Compound  Space group  Case  Theory  Remark  Result
amorphous SiO2–HfO2 dielectric stack incorporating a layer of Na–Ti–O with cation fractions of 75% Na and 25% Ti  -  -  ML-DFT-r2SCAN  a learned potential made the glass; this method failed a lab check; the HfO2 is largely crystalline  ΔVT -1.326 V
orthorhombic GaAuLa2Se5  No. 36  -  ML-r²SCAN+rVV10  -  electron effective mass 0.31 mₑ
amorphous Ge–As–Se (50 at.% Ge, 22 at.% As and 28 at.% Se)  -  -  ML-DFT-HSE06  a learned potential made the glass  estimated band gap (tail states excluded) 1.59 eV
ZrB2(10-11) [P6/mmm]/Bi2MgO6(101) [P42/mnm], coincidence cell 2  -  -  ML-r²SCAN+rVV10 with HSE06 band edges  this method failed a lab check  Schottky barrier height for electrons -0.97 eV
interface between Cu(001) and Si-terminated W5Si3-structured Mo5Si3(110)  -  -  ML-r²SCAN+rVV10  this method failed a lab check  reversible work per unit area to separate the interface into two free surfaces 3.11 J/m2
amorphous HfLuYOx (Hf:Lu:Y = 52:26:22)  -  -  ML-r²SCAN+rVV10  a learned potential made the glass  per-atom formation energy -3.77 eV/atom
monoclinic C20H19I  No. 7  -  ML-r²SCAN+rVV10  -  E_form 0.01 eV/atom
triclinic C6H14CuCl4O12  No. 2  -  ML-r²SCAN+rVV10  -  hole effective mass 14.5 mₑ
CaWO4(101) [I41/a] on a ZnO(10-10) [P63mc] substrate  -  -  ML-r²SCAN+rVV10 with HSE06 band edges  -  valence band step from the substrate to the film -1.10 eV
hexagonal Cr3KS3 (10-10)  No. 176  from the bulk band edges  ML-r²SCAN+rVV10  -  valence band maximum below the vacuum level 3.59 eV
HfSe3(001) [P21/m]/Bi2OS2(001) [P4/nmm] stack  -  -  ML-r²SCAN+rVV10  this method failed a lab check  work per unit area to separate the interface into two free surfaces 0.35 J/m2
tetragonal Co4PtGe6 (101)  No. 121  -  ML-DFT-r2SCAN  -  work function φ 4.73 eV
Na3Co2Sn2PdRuS6  P-31m  (10-13) surface  ML-RPBE  -  RPBE-calculated adsorption energy E_ads for CH3 0.80 eV
orthorhombic InCdAgS3  No. 20  -  ML-r²SCAN+rVV10  -  estimated energy gap 0.96 eV
amorphous Ge–Sb–Te (41 at.% Ge, 3 at.% Sb and 56 at.% Te)  -  -  ML-r²SCAN+rVV10  a learned potential made the glass  Young's modulus 26.4 GPa
monoclinic GdI2Br  No. 12  -  ML-GW (G₀W₀@r²SCAN)  -  estimated energy gap 4.88 eV
monoclinic AgBi18TeMo7O51  No. 15  -  ML-r²SCAN+rVV10  -  estimated energy gap 0.35 eV
SrO2(001) [I4/mmm] on a ZrCl2(0001) [R3m] substrate  -  -  ML-r²SCAN+rVV10 with HSE06 band edges  -  valence band step from the substrate to the film -1.53 eV
Al7Tl7S15  P-3m1  (10-11) surface  ML-DFT-r2SCAN  -  valence band maximum below the vacuum level 5.41 eV
amorphous SiO2–HfO2 dielectric stack incorporating a layer of U–Sc–O with cation fractions of 75% U and 25% Sc  -  -  ML-DFT-r2SCAN  a learned potential made the glass; this method failed a lab check; the HfO2 is largely crystalline  ΔVT -0.176 V
Ge2WO5  P1  -  ML-HSE06 with spin-orbit coupling where it matters, over all directions  -  electron effective mass 1.43 mₑ
rhombohedral UPaC2  No. 166  -  ML-DFT-r2SCAN  -  modulus of elasticity in shear 80 GPa
AuZn/4H-SiC(000-1) stack  -  -  ML-DFT-r2SCAN  -  interface energy E_int 1.66 J/m2
monoclinic NbCrSe5 (001)  No. 11  -  ML-r²SCAN+rVV10  -  specific surface energy 0.24 J/m2